Neural-network predictions for known or invented materials.

Task: estimate the ML-r2SCAN result for MoTl2O4 (P-3m1).
Answer: r2SCAN-calculated ε_inf 4.19